Surrogate-model predictions for materials that may not exist:

ML-r²SCAN run on Li3PuS6Y2 in C2/m finished: cv at 298 K = 0.437 J g⁻¹ K⁻¹